A fitted model's guesses for real and hypothetical materials (not first-principles results)

When the (001) Ag2BeSiTe2Se2 surface (C2) (from the bulk band edges) is calculated with ML-HSE06, the valence band maximum below the vacuum level is 5.67 eV.